compound, symmetry, theory, predicted band gap [eV]
monoclinic PdSi2S6, C2, ML-HSE, 1.36